Compound  Space group  Case  Theory  Remark  Result
AuCu3KTe2  P4/nmm  -  ML-r2SCAN meta-GGA  -  elastic shear modulus 14.0 GPa
amorphous Ge35Si10Se55  -  -  ML-HSE06 hybrid DFT  a learned potential made the glass  estimated band gap excluding tail states 2.11 eV
IrNbNi2  P4/mmm  -  ML-HSE06 hybrid DFT  -  estimated band gap 0.00 eV
Zn  Fm-3m  rhodium dissolved at low concentration  ML-r2SCAN meta-GGA  -  solution energy relative to the elemental solute -1.14 eV
junction between Cd0.625Zn0.375Se and In0.375Al0.3125Ga0.3125As, strained to GaAs (001)  -  -  ML-HSE06+SOC  this method failed a lab check  CBM of the second layer relative to the first layer 0.41 eV
junction between In0.375Ga0.625As0.5625Sb0.4375 and In0.1875Al0.75Ga0.0625As0.625Sb0.375, strained to AlP0.3125Sb0.6875 (001)  -  -  ML-HSE06+SOC  this method failed a lab check  VBM of the first layer relative to the second layer 0.43 eV
ZrCrIr  Pnma  (001) surface  ML-r2SCAN meta-GGA  -  WF 3.82 eV
Ru  P63/mmc  dilute Sn solute  ML-r2SCAN meta-GGA  -  solution energy relative to the elemental solute 0.83 eV
ML GeSe in contact with Zr(0001)  -  -  ML-r²SCAN+rVV10  -  Wad (unrelaxed) 4.72 J/m²
Pd5Bi2  C2/m  (20-1) surface  ML-r2SCAN meta-GGA  -  meta-GGA (r2SCAN) adsorption energy for *O 1.64 eV
melt-quenched amorphous Ge29Te26As24Se21  -  -  ML-r2SCAN meta-GGA  a learned potential made the glass  static k value 17.2
CoCrF6Rb(42-3) surface  C2/m  from the bulk band edges  ML-HSE06 hybrid DFT  -  IP 7.08 eV
melt-quenched amorphous Te79Se11K10  -  -  ML-r²SCAN+rVV10  a learned potential made the glass  energy of formation -0.01 eV per atom
CN2Sr  I-42d  point defect N(i)  ML-r²SCAN with HSE06 band edges  further charges may be stable  (0/−) defect level above the top of the valence band 2.25 eV
RhSiTe  P2_1/c  -  ML-HSE06 hybrid DFT  -  estimated band gap 0.96 eV
Ag  -  magnesium dissolved at low concentration  ML-r2SCAN meta-GGA  -  solution energy relative to the elemental solute -0.55 eV
amorphous Bi38Mg34Co28 oxide  -  -  ML-r2SCAN meta-GGA  a learned potential made the glass  static k value 17.2
hexagonal PtSn(10-11) on a M'-type GdTaO4(010) substrate  -  -  ML-r²SCAN+rVV10 with HSE06 band edges  this method failed a lab check; 4f levels left out  n-type barrier height 1.28 eV
melt-quenched amorphous In2O3-Ga2O3-ZnO-SiO2 (34.6 mol% ZnO, 18.9 mol% Ga2O3 and 7.9 mol% SiO2, balance In2O3)  -  -  ML-r²SCAN+rVV10  a learned potential made the glass  mass density (ρ) 6.04 g cm⁻³
CCaGaLa2  P4/mmm  -  ML-r2SCAN meta-GGA  -  unscreened plasma frequency 2.95 eV
Sc-doped Pt at 800 K  -  -  ML-r2SCAN meta-GGA  -  grain-boundary segregation free energy ΔG_seg -0.12 eV
Cd7GeMg16S16Te8(11-1) surface  Pm  -  ML-r2SCAN meta-GGA  -  surface energy γ 0.40 J/m²
GeN2Si  R3m  point defect v(Ge)  ML-HSE06 hybrid DFT  further charges may be stable  (0/−) defect level above the top of the valence band 0.52 eV
junction between In0.5Ga0.5As0.1875Sb0.8125 and Ga0.4375In0.5625Sb, strained to InAs (001)  -  -  ML-HSE06+SOC  this method failed a lab check  VBM of the first layer relative to the second layer -0.16 eV
R-3m MoB2(01-12) on I-4 ZnGa2S4(100)  -  -  ML-r²SCAN+rVV10  this method failed a lab check  work of separation 1.54 J/m²
CoPa2ZrS5  Cmc21  (010) surface  ML-r2SCAN meta-GGA  -  WF 4.13 eV
Cu3Mg4NbZn12  P4/mmm  -  ML-DFT-LDA  -  ΔHf -0.08 eV per atom
rhombohedral Pt3Te4(0001) on a rhombohedral ZnSnF6(01-12) substrate  -  -  ML-r²SCAN+rVV10  this method failed a lab check  work of separation 0.22 J/m²
CuAu(101) in contact with Li2CO3(001)  -  -  ML-r²SCAN+rVV10  this method failed a lab check  work of separation 0.42 J/m²
ScAl3P4O16  C2/m  -  ML-r²SCAN+rVV10  -  electron effective mass 8.2 m0
Mg3Se12Te2Zn3  R-3  -  ML-r2SCAN meta-GGA  -  directionally averaged lattice thermal conductivity κl at 300 K for a monoisotopic composition (Peierls–Boltzmann equation, r2SCAN) 1.70 W/(m·K)
GaH6Nb3O24Si6(-111) surface  P1  -  ML-r2SCAN meta-GGA  -  surface energy γ 0.72 J/m²